| Compound | Space group | System | Method | Result |
|---|---|---|---|---|
| (1 0 0) AlInLi2Te4 surface | I-4, tetragonal | - | ML-BEEF-vdW, on RPBE's structures | ΔE_OOH* (BEEF-vdW) 3.21 eV |
| (0 0 1) Sc2CaO4 surface | Pmm2, orthorhombic | - | ML-r2SCAN meta-GGA | OH adsorption energy using the regularized-restored SCAN (r²SCAN) functional 0.99 eV |
| (0 1 0) NiYH3 surface | Cmcm, orthorhombic | - | an ML model of the study of adsorption in HSE06+D4 (starting from r²SCAN's structures) | adsorption energy E_ads of CH3 calculated using HSE06 with the D4 dispersion correction 0.83 eV |
| (1 1 0) Zn4CuPt15 surface | P4/mmm, tetragonal | - | ML-r2SCAN meta-GGA | CH3 adsorption energy using the regularized-restored SCAN (r²SCAN) functional 0.41 eV |
| GeTi3N2 | P63/mmc | (10-10) surface | an ML model of the study of adsorption in HSE06+D4 (starting from r²SCAN's structures) | O adsorption energy (HSE06+D4) -1.39 eV |
| BaTi4V4FeW6 | Pm | (102) surface | ML-RPBE | ΔE_ads(CO) at the RPBE level -2.52 eV |
| (0 0 1) Pd5Er8Pb3Te24 surface | Cm, monoclinic | - | ML-RPBE | ΔE_ads(COOH) at the RPBE level -0.01 eV |
| KPd4Sn2 | I-4c2 | (100) surface | an ML model of the study of adsorption in HSE06+D4 (starting from r²SCAN+rVV10's structures) | H adsorption energy (HSE06+D4) -0.54 eV |